Surrogate-model predictions

A nearest-neighbor pair of substitutional Zn on the Ga sublattice and K at a Ga site in beta-Ga2O3 was studied in surrogate HSE06, where its binding energy with pair and constituents neutral equals 0.78 eV. A nearest-neighbor pair of P substituting for N and Na on the Si site in β-Si3N4 was studied in estimated HSE06, where its binding energy for Na_Si(+1) + P_N(+2) → Na_Si–P_N(+3) equals 5.93 eV. The C-on-Al substitution and the Br_O substitutional defect on neighbouring sites in α-Al2O3 was studied in ML-estimated HSE06, where its fixed-charge binding energy for Br_O(+1) + C_Al(+1) → Br_O–C_Al(+2) equals 0.98 eV. Within surrogate HSE06, the 1NN complex of the Cl-on-C substitution with Be at a site normally held by Si in beta-SiC is found to have a binding energy (positive if they attract) (Fermi level at the valence band's top) of 2.75 eV.